ML estimates for materials that may not exist

ML-HSE06 gives AgSi2BO6 in C2/c, No. 15 an αe of 10.2 Å³ per formula unit.
ML-r²SCAN predicts that Ca2YTaO6 in Pc has an αe of 15.7 Å³ per formula unit.
ML-HSE06 predicts that AgZn3AlS5 in P1, No. 1 has an αe of 27.8 Å³ per formula unit.
ML-HSE06 gives Ca3Al2P4 in Pnnm an αe of 32.4 Å³ per formula unit.
ML-r²SCAN predicts that YLuO3 in Pnma has an αe of 8.2 Å³ per formula unit.
ML-HSE06 predicts that BaV13O18 in P-1, No. 2 has an αe of 50.1 Å³ per formula unit.
ML-r²SCAN gives NaYTiO4 in P4/nmm an αe of 10.4 Å³ per formula unit.
ML-r²SCAN gives BaP3 in I4mm, No. 107 an αe of 16.9 Å³ per formula unit.
ML-HSE06 predicts that CdHAsTeO6 in P2_1, No. 4 has an αe of 14.0 Å³ per formula unit.
ML-r²SCAN+U and HSE06 predicts that Ga2Al2SiO8 in C2/m, No. 12 has an αe of 12.7 Å³ per formula unit.
ML-r²SCAN and r²SCAN+rVV10 gives Ga3AsP2 in P6_3mc, No. 186 an αe of 23.6 Å³ per formula unit.
ML-HSE06 gives Y2MoSiO8 in I-4, No. 82 an αe of 16.5 Å³ per formula unit.
ML-r²SCAN predicts that Be4As2Se in I-42d, No. 122 has an αe of 17.3 Å³ per formula unit.
ML-HSE06 gives LiBS2 in I-42d, No. 122 an αe of 7.9 Å³ per formula unit.
ML-r²SCAN predicts that GeBi2Se2O7 in C2/c, No. 15 has an αe of 25.1 Å³ per formula unit.
ML-HSE06 gives LaTaTeO6 in P-31c, No. 163 an αe of 16.2 Å³ per formula unit.
ML-r²SCAN gives Nd2Se2Te in I4/mmm, No. 139 an αe of 25.5 Å³ per formula unit.
ML-r²SCAN+U and HSE06 predicts that Cs2MnF5 in P4/mmm, No. 123 has an αe of 10.5 Å³ per formula unit.
ML-PBEsol+U gives BiV3O8 in P1, No. 1 an αe of 23.5 Å³ per formula unit.
ML-r²SCAN and r²SCAN+rVV10 gives AmOCl in P4/nmm an αe of 6.68 Å³ per formula unit.
ML-r²SCAN and HSE06 predicts that NaYMgWO6 in P2_1, No. 4 has an αe of 13.2 Å³ per formula unit.
ML-HSE06 gives NaLi2As in Pnma, No. 62 an αe of 11.0 Å³ per formula unit.
ML-r²SCAN gives β-Ca3Al2N4 an αe of 16.4 Å³ per formula unit.
ML-HSE06 predicts that Mg3CdTe4 in I-42m, No. 121 has an αe of 38.8 Å³ per formula unit.